# ML estimates for known or invented materials

Calculations on Re(0001) on BaO(110) (rock salt structure) with ML-r²SCAN+rVV10 with HSE06 band edges yield an electron barrier of 0.32 eV.

With ML-r2SCAN meta-GGA, we obtain for a dilute Zr solute in Mo (space group P63/mmc) a heat of solution from its element of 0.14 eV.

Calculations on trigonal Mg2In2Te5 (space group P-3m1, No. 164) with ML-r²SCAN+rVV10 yield a hole mass of 1.24 m_e.

Calculations on tetragonal Nb12N13 (space group I-4m2, No. 119) with ML-r2SCAN meta-GGA yield a shear modulus of 191 GPa.

With ML-r²SCAN with HSE06 band edges, we obtain for YRh2 on AlGaN2(10-10) (remark: this method failed a lab check) an electron barrier of 2.34 eV.

Calculations on the orthorhombic Mo4Te3 (010) surface (space group Pmm2, No. 25) with ML-r2SCAN meta-GGA yield an adsorption energy of H by r2SCAN of 0.19 eV.

Calculations on orthorhombic Ta13Zr3 (space group Amm2, No. 38) with ML-r2SCAN meta-GGA yield a formation energy of 0.05 eV/atom.

With ML-r²SCAN+rVV10, we obtain for rutile-type GeO2(110) covered by Os(0001) (remark: this method failed a lab check) a work of separation of 1.48 J/m².

With ML-HSE06 hybrid DFT, we obtain for monoclinic C10H8HgI2N2S2 (space group C2/c, No. 15) an estimated band gap of 3.41 eV.

Calculations on the SrZr0.5Ti0.5O3/SrHf0.5Ti0.5O3 heterojunction (substrate: YInO3(001)) with an ML model of a dielectric-dependent hybrid + spin-orbit coupling (remark: this method failed a lab check) yield an electron barrier from the first layer into the second of 0.08 eV.

With ML-r²SCAN+rVV10, we obtain for glassy B34C45N21 (density 3.149 g/cm³) (remark: a learned potential made the glass) a Young's modulus of 604 GPa.

Calculations on MgF2(101) covered by Sb(0001) with ML-r²SCAN+rVV10 (remark: this method failed a lab check) yield a work of separation of 0.21 J/m².

Calculations on the bcc Ru (111) surface with ML-r2SCAN meta-GGA yield a work function of 4.98 eV.

With ML-r²SCAN, quasi-harmonic to first order, we obtain for monoclinic NaTa3O8 (space group P21/c, No. 14) a mean linear thermal expansion at 300 K by r2SCAN of 6.6 10⁻⁶/K.

Calculations on orthorhombic LaAsS (space group Pnma, No. 62) with ML-r2SCAN meta-GGA yield a formation energy of -1.90 eV/atom.

With ML-HSE06 hybrid DFT, we obtain for the monoclinic GdBr2Cl (131) surface (space group C2/m, No. 12) (from the bulk band edges) an ionization energy of 8.31 eV.